Machine-learning estimates, not calculations

| compound | symmetry | case | method | result |
|---|---|---|---|---|
| monoclinic HfO2 | P21/c | Ca on Hf's site next to Mn on Hf's site | estimated HSE06 | binding energy of the 0 complex 0.83 eV |
| β-Si3N4 | - | Cr_i-Fe_i complex | estimated HSE06 | binding energy for all-neutral constituents 1.14 eV |
| diamond cubic Si | - | interstitial Mn next to interstitial Na | ML-predicted HSE06 | binding energy (positive if they attract) (Mn_i(+1) + Na_i(+1) → Mn_i–Na_i(+2)) -0.05 eV |
| rutile GeO2 | P42/mnm | Be occupying one Ge site immediately neighbouring substitutional Fe on the Ge site | ML-predicted HSE06 | neutral binding energy 1.11 eV |
| zinc-blende GaAs | - | O at a site normally held by As next to one Li atom in place of a host Ga atom | ML-predicted HSE06 | binding energy, neutral complex from neutral partners 2.47 eV |
| 4H-SiC | - | F occupying one C site as a nearest neighbour of the B-on-Si substitution | ML-predicted HSE06 | fixed-charge binding energy (q = 0) 1.64 eV |
| sapphire (Al2O3) | - | complex of an extra H atom between lattice sites and the Ta_Al substitutional defect at nearest-neighbour separation | ML-HSE06 | binding energy (positive if they attract) (Ta_Al(+2) + H_i(+1) → Ta_Al–H_i(+3)) -0.72 eV |
| alpha-GaN | - | K substituting for Ga paired with one Be atom in place of a host Ga atom at nearest-neighbour distance | ML-predicted HSE06 | fixed-charge binding energy (q = -1) 1.04 eV |
| wurtzite ZnO | - | Ca on Zn's site next to P on Zn's site | surrogate HSE06 | binding energy for all-neutral constituents 0.31 eV |